At the ML-DFT-r2SCAN level, MnIrF₆ (P1̄) shows a vib. free energy (50 K) of 52.3 meV atom⁻¹.
According to ML-r2SCAN+U, EuFeWO₆ (F4̄3c) has a vib. free energy (50 K) of 64.7 meV atom⁻¹.
At the ML-DFT-r2SCAN level, Cs₂Ba₂(CO₃)₃ (I2₁3) shows a vib. free energy (50 K) of 85.2 meV atom⁻¹.
At the ML-DFT-r2SCAN level, Mg₂FeAl₃O₈ (P1̄) shows a vib. free energy (50 K) of 82.6 meV atom⁻¹.
According to ML-DFT-r2SCAN, ZnFeON (P4/nmm) has a vib. free energy (50 K) of 62.0 meV atom⁻¹.
At the ML-r2SCAN+U level, AlTiTaO6 (Cmc21) shows a vib. free energy (50 K) of 76.8 meV atom⁻¹.
According to ML-r2SCAN+U, MnOs₂O₆ (Pbcn) has a vib. free energy (50 K) of 69.9 meV atom⁻¹.
At the ML-DFT-r2SCAN level, Hf₂SnMo₄PbO₁₆ (P2/m) shows a vib. free energy (50 K) of 66.5 meV atom⁻¹.
According to ML-DFT-r2SCAN, LaCr₂Al₂₀ (Fd3̄m) has a vib. free energy (50 K) of 43.1 meV atom⁻¹.
According to ML-DFT-r2SCAN, Li₂C₃O₃N₃H (Cmcm) has a vib. free energy (50 K) of 142.3 meV atom⁻¹.
At the ML-r2SCAN+U level, Pb3Ta2CrO9 (P-3m1) shows a vib. free energy (50 K) of 54.6 meV atom⁻¹.
At the ML-DFT-r2SCAN level, As₁₅Ni (Pm3̄m) shows a vib. free energy (50 K) of 26.6 meV atom⁻¹.
At the ML-r2SCAN+rVV10 level, LaBiSe₃ (R3m) shows a vib. free energy (50 K) of 18.9 meV atom⁻¹.
According to ML-r2SCAN+rVV10, Ba₆Sb₂Te₃ (R3̄c) has a vib. free energy (50 K) of 12.7 meV atom⁻¹.
At the ML-r2SCAN+U level, Tb₃YZr₂Mn₂O₁₂ (R3) shows a vib. free energy (50 K) of 57.5 meV atom⁻¹.
At the ML-r2SCAN+U level, Ca₃Cu₂Ge₄O₁₄ (C2) shows a vib. free energy (50 K) of 70.8 meV atom⁻¹.
According to ML-DFT-r2SCAN, Zn(AsF₆)F (Imma) has a vib. free energy (50 K) of 59.6 meV atom⁻¹.
At the ML-r2SCAN+rVV10 level, Sr₃SnTe₃S₂ (P3̄m1) shows a vib. free energy (50 K) of 21.4 meV atom⁻¹.
According to ML-DFT-r2SCAN, Ca₃Ga₇Ni₆Ge₅B₂ (R3̄m) has a vib. free energy (50 K) of 37.8 meV atom⁻¹.
At the ML-DFT-r2SCAN level, Li₂NbO₃ (Fddd) shows a vib. free energy (50 K) of 66.9 meV atom⁻¹.
At the ML-r2SCAN+U level, AlZn4Mo2AuO12 (P63/mmc) shows a vib. free energy (50 K) of 67.0 meV atom⁻¹.
According to ML-DFT-r2SCAN, LiSr₂TcN₄ (P2₁/m) has a vib. free energy (50 K) of 66.3 meV atom⁻¹.
According to ML-r2SCAN+U, Bi₂AlCrO₆ (R3) has a vib. free energy (50 K) of 63.3 meV atom⁻¹.
According to ML-r2SCAN+rVV10, Ga2EuBr8 (C2/m) has a vib. free energy (50 K) of 19.1 meV atom⁻¹.
According to ML-r2SCAN+rVV10, LiTi₂N₃ (Cmcm) has a vib. free energy (50 K) of 79.5 meV atom⁻¹.
According to ML-DFT-r2SCAN, nickel orthovanadate (Ni₃V₂O₈) (P1̄) has a vib. free energy (50 K) of 72.7 meV atom⁻¹.
According to ML-DFT-r2SCAN, Mg₁₀Be₄In₃N₁₃ (P2₁2₁2₁) has a vib. free energy (50 K) of 79.3 meV atom⁻¹.
According to ML-DFT-r2SCAN, Mg₂Ag₂ZnO₂S₂ (P2₁/m) has a vib. free energy (50 K) of 44.1 meV atom⁻¹.
According to ML-r2SCAN+U, GdPb₂O₅ (Pbam) has a vib. free energy (50 K) of 50.0 meV atom⁻¹.
At the ML-r2SCAN+rVV10 level, Rb₂Pd₃S₄ (Fddd) shows a vib. free energy (50 K) of 31.9 meV atom⁻¹.
At the ML-DFT-r2SCAN level, Sr₃Nb₆O₆N₈ (P3̄) shows a vib. free energy (50 K) of 66.3 meV atom⁻¹.
According to ML-r2SCAN+U, MgNaF₅ (C2/c) has a vib. free energy (50 K) of 49.1 meV atom⁻¹.